Surrogate-model predictions

Calculations on P63/mmc Ho(0001) on P63/mmc CuS(0001) with estimated r2SCAN+rVV10 yield a work of separation of 4.78 J/m².